| compound | space group | functional | λ × ρ0 [×10⁻¹⁶ Ω m²] |
|---|---|---|---|
| Ta4GaGeC2 | P-6m2 | ML-r²SCAN | 14.7 |
| Sc3ZrCu | C2/m | ML-r²SCAN | 20.5 |
| SrAg2Al6 | Immm | ML-r²SCAN | 18.1 |
| Pt3Ta | P4/mbm | ML-r²SCAN | 16.8 |
| Ca8Fe3Cu3 | Pm | ML-r²SCAN | 42.1 |
| Pd5Bi2Sb2 | C2/m | ML-r²SCAN | 16.2 |
| La2Al3Ga3Ir4 | Pm | ML-r²SCAN | 19.4 |
| Sc5CuSb3 | P63/mcm | ML-r²SCAN | 21.7 |
| Co8Ge8IrRh7 | Pm | ML-r²SCAN | 25.0 |
| Ba2Ca4Zn6Si3Ge3 | P2/m | ML-r²SCAN | 43.7 |
| Bi2AuSe2 | P21/m | ML-r²SCAN+rVV10 | 46.7 |
| ScYCu4Al2 | I41/amd | ML-r²SCAN | 14.5 |
| Sr4La3In3Ga2Sn2 | Cmmm | ML-r²SCAN | 51.0 |
| CaAu2Si | Cmcm | ML-r²SCAN | 18.0 |
| Pt2Cu2Ag3 | P-1 | ML-r²SCAN | 12.6 |
| Ba3CoNiSn5Pd2 | Imm2 | ML-r²SCAN | 33.0 |
| Ta2Nb7Fe3Cu24Pt2 | P3m1 | ML-r²SCAN | 24.7 |
| LiAl14Ni5 | Pmmn | ML-r²SCAN | 19.6 |
| La3Ni4Zn2 | C2/m | ML-r²SCAN | 17.7 |
| Ti2CuMg5 | I4/mmm | ML-r²SCAN | 19.5 |
| BaRhAu | P4/nmm | ML-r²SCAN+rVV10 | 30.5 |
| Y3Te2As | P-3m1 | ML-r²SCAN+rVV10 | 20.8 |
| Ca2CuGe2 | C2/m | ML-r²SCAN | 27.2 |
| La4BiTe7 | Cm | ML-r²SCAN+rVV10 | 64.5 |